Values estimated by a neural network (not calculations):

Within ML-TASK, triclinic Al₂NbO₅ (P1̄, triclinic) is found to have an estimated band gap of 1.0 eV.
Within ML-r2SCAN+U, Ba2NiIr3O12 (C2/m) is found to have an estimated band gap of 0.0 eV.
Within ML-r2SCAN+rVV10, orthorhombic SiOs₂N₇ (Pnma, orthorhombic) is found to have an estimated band gap of 0.0 eV.
Within ML-r2SCAN, Ti4Nb3In (P4/mmm) is found to have an estimated band gap of 0.0 eV.
Within ML-r2SCAN, monoclinic Pd₈Ga₂As (C2/m, monoclinic) is found to have an estimated band gap of 0.0 eV.
Within ML-r2SCAN, tetragonal Mg₂TiMn₃Ag₂Se₉ (I4̄, tetragonal) is found to have an estimated band gap of 0.0 eV.
Within ML-r2SCAN, BaCdSi (Fm-3m) is found to have an estimated band gap of 0.0 eV.
monoclinic K₇LiAs₄Pd₂S₁₆ (P2₁/c, monoclinic) was studied in ML-r2SCAN+rVV10, where its estimated band gap equals 1.7 eV.
tetragonal RbK₂TaSe₄ (I4̄2m, tetragonal) was studied in ML-r2SCAN+rVV10, where its estimated band gap equals 2.4 eV.
monoclinic Ca₂CuAsO₆ (C2/m, monoclinic) was studied in ML-r2SCAN+U, where its estimated band gap equals 0.9 eV.
Within ML-r2SCAN, hexagonal Zr₂Zn₂W (P6₃/mmc, hexagonal) is found to have an estimated band gap of 0.0 eV.
Within ML-r2SCAN, rhombohedral Rb₃Tl₃PtO₈ (R3̄m, rhombohedral) is found to have an estimated band gap of 1.2 eV.